Estimated by a model fitted to DFT

With estimated r2SCAN+rVV10, we obtain for I4/mmm TiH2(101) on R-3c LaAlO3(10-11) (remark: this method failed a lab check: work of separation) a work of separation of 0.9 J m-2.

Calculations on a film of BaSnO3(110) on CsGeI3(11-20) with estimated r2SCAN+rVV10 yield a work of separation of 0.4 J m-2.

With estimated r2SCAN+rVV10, we obtain for a film of PdS(001) on PbSe(100) a work of separation of 0.9 J m-2.

With estimated r2SCAN+rVV10, we obtain for P6/mmm YB2(10-11) on Pm-3m LaZn(110) a work of separation of 2.1 J m-2.

With estimated r2SCAN+rVV10, we obtain for a film of Hf5Si3(10-10) on NdPt2(110) a work of separation of 4.2 J m-2.

Calculations on a film of VIr3(110) on LaTaO4(100) with estimated r2SCAN+rVV10 (remark: this method failed a lab check: work of separation) yield a work of separation of 2 J m-2.

Calculations on a film of Ba3SnO(110) on Ag(110) with estimated r2SCAN+rVV10 yield a work of separation of 1.3 J m-2.

With estimated r2SCAN+rVV10, we obtain for C2/m TaAs2(10-1) on Pmmn Cu3Al(021) a work of separation of 1.8 J m-2.

With estimated r2SCAN+rVV10, we obtain for a film of Ta3B2(110) on NdHg(100) a work of separation of 3.5 J m-2.

With estimated r2SCAN+rVV10, we obtain for a film of hexagonal NbN(10-10) on Ca4P2O(001) (remark: this method failed a lab check: work of separation) a work of separation of 1.3 J m-2.

With estimated r2SCAN+rVV10, we obtain for a film of AlInP2(001) [zincblende (100)] on ZnGeAs2(100) a work of separation of 2.4 J m-2.

With estimated r2SCAN+rVV10, we obtain for I4/mmm In(101) on P4/nmm BaHI(001) (remark: this method failed a lab check: work of separation) a work of separation of 0.2 J m-2.

With estimated r2SCAN+rVV10, we obtain for a film of hexagonal Co(10-11) on LaTe(100) a work of separation of 2.3 J m-2.

Calculations on a film of CuInSe2(110) on Sr2Nb2O7(010) with estimated r2SCAN+rVV10 yield a work of separation of 0.7 J m-2.

Calculations on a film of Ge(111) on Ca3GeO(110) with estimated r2SCAN+rVV10 yield a work of separation of 2 J m-2.

Calculations on a Tl(0001)/ZrO2(111) (baddeleyite type) stack with estimated r2SCAN+rVV10 (remark: this method failed a lab check: a work of adhesion's change between two substrates) yield a work of separation of 0.5 J m-2.

With estimated r2SCAN+rVV10, we obtain for a film of LaZn(110) on BiAlO3(11-20) (remark: this method failed a lab check: work of separation) a work of separation of 3.4 J m-2.

Calculations on P63/mmc Re(0001) on Fd-3m ScNi2(100) with estimated r2SCAN+rVV10 yield a work of separation of 4.4 J m-2.

Calculations on a film of Ni3C(10-14) on TiGa3(001) with estimated r2SCAN+rVV10 yield a work of separation of 3.9 J m-2.

Calculations on a Mo(110)/MnP-type PtSi(210) stack with estimated r2SCAN+rVV10 (remark: this method has passed no lab check, and failed one on pairs that react) yield a work of separation of 3.6 J m-2.

Calculations on a film of Pd3Sn(111) on RhTe(10-10) with estimated r2SCAN+rVV10 yield a work of separation of 1.4 J m-2.

Calculations on a film of Tb(0001) on V3Sn(111) with estimated r2SCAN+rVV10 yield a work of separation of 3.3 J m-2.

With estimated r2SCAN+rVV10, we obtain for a film of Al(111) on Al5C3N(0001) (remark: this method failed a lab check: work of separation) a work of separation of 0.9 J m-2.

Calculations on a film of GeSe(100) on DyNiSb(110) with estimated r2SCAN+rVV10 yield a work of separation of 1 J m-2.